The following values are all machine-learning estimates of the named functional's results, rather than calculations or measurements. Some random noise has been added.

Method: surrogate r2SCAN; property: segregation energy (best interface site versus semiconductor bulk, negative values favour pile-up); structure: substitutional P placed at the YPd3-on-Si(001) interface (remark: an idealized interface); value: -0.82 eV.
The surrogate HSE06 functional places the pairing energy (isolated neutral defects minus neutral pair, positive if bound) for a defect pair in germanium with a substitutional Cr atom next to an interstitial W atom at 2.7 eV.
The surrogate r2SCAN dopant segregation energy (best interface site relative to the semiconductor interior, negative if the interface is preferred) for a single Ag interstitial at the interface between amorphous Si0.9Ge0.1O2 and Si(001) (remark: an idealized interface; a learned potential made the glass) is -2.4 eV.
The entry for one S atom in place of a host Se atom in the first coordination shell of substitutional Ta on the W site in monolayer WSe2 records the surrogate HSE06 binding energy (neutral pair relative to its separate neutral parts, positive if bound) as 0.37 eV.
For reference, the surrogate r2SCAN segregation energy (dopant energy at the best interface site minus that inside the semiconductor) for Ni at an interstitial site at the interface between Ga (α-gallium) and Si(110) (remark: an idealized interface) is -1.5 eV.
Evaluating the best-site segregation energy for substitutional Sb on the Si site at the plane of contact between Er5Si3 and SiGe(001) (remark: an idealized interface) with surrogate r2SCAN gives about -2.10 eV.
Applied to Sn(100) in contact with TiSi2(001) (C49 structure) across an interface containing a sheet density of 9.5e14 Al atoms per cm² (remark: not checked against measurements), surrogate r2SCAN gives the relaxed work of adhesion as about 1.1 J/m2.
Density functional theory with surrogate r2SCAN puts the relaxed work of separation (impurity left on the energetically preferred surface) for the Cr(110)/A-type sesquioxide-type La2O3(0001) interface after the addition of O impurities at 1.2e15 cm⁻² (remark: not checked against measurements) at 0.9 J/m2.
With exchange and correlation described by surrogate r2SCAN, the work of separation after relaxation for a layer of RuAl(110) on a substrate of MnP-type NiGe(011) with N at 2/3 monolayer coverage sandwiched between them (remark: not checked against measurements) is about 1.0 J/m2.
The surrogate HSE06 number for the neutral binding energy (referenced to the two isolated neutral defects, positive if pairing is favoured) of substitutional vanadium directly beside an interstitial Cu atom in silicon is about 0.94 eV.
With the surrogate r2SCAN functional, the segregation energy (dopant energy at the best interface site minus that inside the semiconductor) for Sb at a site normally held by Si at the buried interface of Be5Au (relaxed from COD 1510596)-covered Si(110) (remark: an idealized interface) works out to about -1.1 eV.
Based on surrogate r2SCAN, the minimum segregation energy (interface minus semiconductor interior, at the most favourable site) for an interface between Tl (hcp) and Si(001) containing interstitial Fe (remark: an idealized interface) is estimated at about -1.06 eV.
System: the Pd(001)/tugarinovite-type MoO2(100) boundary decorated with S impurities at 9.1e14 cm⁻² (remark: this method has passed no lab check, and failed one on pairs that react); functional: surrogate r2SCAN+rVV10; separation energy per unit area (after relaxation, impurity kept on the side that minimizes the energy): 0.80 J/m2.
We consider the first-neighbour pair formed by interstitial Ag and one Hf atom in place of a host C atom in C (Fd-3m), for which the surrogate HSE06 neutral-pair binding energy is about 1.6 eV.
In this work, the pair stabilization energy (energy saved by combining two neutral defects into a neutral complex) for a defect pair in SiGe, ordered as zinc blende (the real alloy is random) with one O atom in place of a host Si atom next to one Zr atom in place of a host Ge atom at the surrogate HSE06 level is 3.43 eV.
Going by surrogate r2SCAN, the interface segregation energy for the W interstitial at the buried interface of Mo (bcc)-covered Ge(001) (remark: an idealized interface) should be -2.6 eV.
